Estimates, from a fitted model

# ML-estimated linear expansion coefficient [10⁻⁶/K]; ML-estimated Debye temperature [kelvins]; ML-estimated Hill shear modulus [gigapascals]; ML-estimated total thermal conductivity [W/(m K)]
Ti1.8Pt0.2: 10.0, 340, 48.0, 6.9
Co1 O7 Si2 Zn2: 6.1, 470, 40.5, 3.3
Al1 N4 Nd6 Si1: 10.3, 340, 58, 4.8
Ge2 Mn2 Tb1: 15.0, 340, 55, 4.3
C2 La2 W1: 7.5, 290, 55, 3.5
Ga1 O3 Sm1: 9.3, 510, 92, 6.1
Sr2HN: 15.7, 320, 32.0, 2.7
Ni0.14Zn0.86O: 6.1, 420, 45.6, 11